formula, space group, system, method, remark, result
In3CdBe2Sb3Te3, "Pca2_1, no. 29", -, ML-HSE06, -, electronic permittivity 10
Sn13Te10S3, "R3, no. 146", -, ML-r²SCAN+rVV10, -, mean lattice thermal conductivity with one isotope of each element at 300 K by the Boltzmann equation in r2SCAN 0.8 W/(m K)
glassy Ti0.44Ge0.42Te0.14O2, -, -, ML-r²SCAN+rVV10, a learned potential made the glass, formation energy -2.3 eV/atom
Bi6CoO16Te2, "C2, no. 5", -, ML-r²SCAN+U, without LO-TO splitting, highest zone-center phonon 766 cm-1
"glassy SnO2-MgO-Ga2O3 (44.9 mol% MgO and 2 mol% Ga2O3, balance SnO2)", -, -, ML-r2SCAN, a learned potential made the glass, static dielectric constant 13
Zr2BaF10, "C2/c, no. 15", K substituting for Ba, ML-r²SCAN with HSE06 band edges, further charges may be stable, transition level above valence band (+1/0) 1.2 eV
Bi6CdTe4S15, "I4_1/acd, no. 142", "Li substituting for Cd, Δμ at the growth limit of lowest defect ΔHf", ML-r²SCAN with HSE06 band edges, further charges may be stable, formation energy with Fermi level in mid gap 0.0 eV
"glassy Ta2O5-Al2O3-BaO-HfO2 (21.1 mol% BaO, 16.3 mol% Al2O3 and 16.3 mol% HfO2, balance Ta2O5)", -, -, ML-r²SCAN+rVV10, a learned potential made the glass, Young's modulus 90 GPa
BaNb on amorphous HfO2 with 4.5 O/nm² between them, -, -, ML-r2SCAN, a learned potential made the glass; this method failed a lab check, effective work function 3.2 eV
InO2H, "Cmc2_1, no. 36", -, ML-HSE06, -, predicted band gap 3.5 eV
AgOCN, "P2_1/m, no. 11", -, ML-r²SCAN+rVV10, without LO-TO splitting, highest zone-center phonon 2259 cm-1
"glassy Y2O3-SiO2-TiO2-Al2O3 (31.3 mol% Y2O3, 10.9 mol% TiO2 and 4.8 mol% Al2O3, balance SiO2)", -, -, ML-r2SCAN, a learned potential made the glass, formation energy -3.4 eV/atom